Surrogate-model predictions

Na(110) on Ta-ended Ta2B(001) (CuAl2 structure) / estimated r²SCAN+rVV10 (remark: this method has passed no lab check, and failed one on pairs that react) / interfacial work of separation: 1.4 J/m2
NdSb(100) [Fm-3m] deposited on Sn(110) [I4₁/amd] / estimated r²SCAN+rVV10 / interfacial work of separation: 1 J/m2
NdSe(100) [Fm-3m] deposited on PdCu₃(100) [Pm-3m] / estimated r²SCAN+rVV10 / interfacial work of separation: 2.1 J/m2
MoP(10-10) [P-6m2] deposited on Hf₂Si(001) [I4/mcm] / estimated r²SCAN+rVV10 / interfacial work of separation: 4.3 J/m2
Sr₂Sn(001) [Pnma] deposited on Sr₂Si(001) [Pnma] / estimated r²SCAN+rVV10 / interfacial work of separation: 1.3 J/m2
LaGa₂(0001) [P6/mmm] deposited on FeAl₆(001) [Cmcm] / estimated r²SCAN+rVV10 / interfacial work of separation: 2.4 J/m2
YCu₅(11-21) [P6/mmm] deposited on ErMg(111) [Pm-3m] / estimated r²SCAN+rVV10 / interfacial work of separation: 2.7 J/m2
YbIn(111) [Pm-3m] deposited on MgO₂H₂(0001) [P-3m1] / estimated r²SCAN+rVV10 (remark: this method failed a lab check: work of separation) / interfacial work of separation: 1 J/m2
Ru₅Si₃(100) [Pbam] deposited on KBrO₃(11-20) [R3m] / estimated r²SCAN+rVV10 (remark: this method failed a lab check: work of separation) / interfacial work of separation: 3.6 J/m2
Ir(001) on top of CrB-structured YSi(010) / estimated r²SCAN+rVV10 (remark: this method has passed no lab check, and failed one on pairs that react) / interfacial work of separation: 4 J/m2
NbB₂(0001) [P6/mmm] deposited on PtIn₂(111) [Fm-3m] / estimated r²SCAN+rVV10 / interfacial work of separation: 3 J/m2
MgB₄(001) [Pnma] deposited on ThCl₄(101) [I4₁/amd] / estimated r²SCAN+rVV10 / interfacial work of separation: 0.7 J/m2